Approximate values from a learned model for possibly hypothetical materials (not calculations).

[ML-r2SCAN+rVV10] P42/nmc HgI2(001) on P-6m2 GaSe(0001) (remark: this method failed a lab check): work of interfacial separation = 0.18 J m-2
[ML-r2SCAN+rVV10] P-6m2 NbN(10-11) on Pnma NiGe(001) (remark: this method failed a lab check): work of interfacial separation = 3.25 J m-2
[ML-r2SCAN+rVV10] tetragonal CaMoO₄ (001)/rhombohedral Ga₂O₃ (01-12) stack (remark: this method failed a lab check): work of interfacial separation = 1.58 J m-2
[ML-r2SCAN+rVV10] cubic Ca (100)/orthorhombic HfSi (001) stack (remark: this method failed a lab check): work of interfacial separation = 1.79 J m-2
[ML-r2SCAN+rVV10] P63/mmc Mg(10-11) on Fd-3m Ti2C(100) (remark: this method failed a lab check): work of interfacial separation = 2.05 J m-2
[ML-r2SCAN+rVV10] orthorhombic YSi (111)/tetragonal SnO₂ (101) stack, coincidence cell 2 (remark: this method failed a lab check): work of interfacial separation = 2.87 J m-2
[ML-r2SCAN+rVV10] cubic Ta (110)/hexagonal Cd (0001) stack (remark: this method failed a lab check): work of interfacial separation = 2.55 J m-2
[ML-r2SCAN+rVV10] trigonal CaMg₂Bi₂ (0001)/triclinic Ca₂V₂O₇ (101) stack, coincidence cell 3 (remark: this method failed a lab check): work of interfacial separation = 0.83 J m-2
[ML-r2SCAN+rVV10] trigonal La₂O₂Se (0001)/cubic Cu₃NbSe₄ (110) stack (remark: this method failed a lab check): work of interfacial separation = 0.78 J m-2
[ML-r2SCAN+rVV10] cubic LiTl (100)/cubic Ti₃AlC (100) stack (remark: this method failed a lab check): work of interfacial separation = 1.96 J m-2
[ML-r2SCAN+rVV10] P-3m1 Pr2O2Se(0001) on P63/mmc La(0001) (remark: this method failed a lab check): work of interfacial separation = 1.47 J m-2
[ML-r2SCAN+rVV10] Im-3m Na(110) on Fd-3m La2Hf2O7(110) (remark: this method failed a lab check): work of interfacial separation = 0.49 J m-2
[ML-r2SCAN+rVV10] tetragonal V₃B₂ (201)/orthorhombic ZnSb (100) stack (remark: this method failed a lab check): work of interfacial separation = 2.27 J m-2
[ML-r2SCAN+rVV10] cubic Cs₂SnCl₆ (110)/tetragonal AlInP₂ (100) [zincblende (110)] stack (remark: this method failed a lab check): work of interfacial separation = 0.44 J m-2
[ML-r2SCAN+rVV10] I4/mmm Sm2O2Te(101) on P63/mmc WTe2(0001) (remark: this method failed a lab check): work of interfacial separation = 0.44 J m-2
[ML-r2SCAN+rVV10] TiO₂ (100) [P4₂/mnm]/cubic LaRu₂ (100) stack (remark: this method failed a lab check): work of interfacial separation = 2.05 J m-2
[ML-r2SCAN+rVV10] trigonal Ta₂C (01-11)/monoclinic YNbO₄ (010) stack (remark: this method failed a lab check): work of interfacial separation = 1.44 J m-2
[ML-r2SCAN+rVV10] cubic Cu₂O (110)/tetragonal AlInAs₂ (100) [zincblende (110)] stack (remark: this method failed a lab check): work of interfacial separation = 1.57 J m-2
[ML-r2SCAN+rVV10] hexagonal Tb (0001)/cubic MnS (100) stack (remark: this method failed a lab check): work of interfacial separation = 2.10 J m-2
[ML-r2SCAN+rVV10] tetragonal Ba₃In₂O₆ (001)/cubic TaIr₃ (100) stack, coincidence cell 2 (remark: this method failed a lab check): work of interfacial separation = 2.33 J m-2
[ML-r2SCAN+rVV10] cubic V (110)/cubic Cs₂SnCl₆ (100) stack (remark: this method failed a lab check): work of interfacial separation = 0.85 J m-2
[ML-r2SCAN+rVV10] Im-3m V(100) on I4/mcm KN3(001) (remark: this method failed a lab check): work of interfacial separation = 3.47 J m-2
[ML-r2SCAN+rVV10] F-43m BeS(110) on Fd-3m ZnGa2O4(100) (remark: this method failed a lab check): work of interfacial separation = 1.81 J m-2
[ML-r2SCAN+rVV10] tetragonal LaCuOS (001)/orthorhombic CaPtO₃ (001) stack (remark: this method failed a lab check): work of interfacial separation = 1.67 J m-2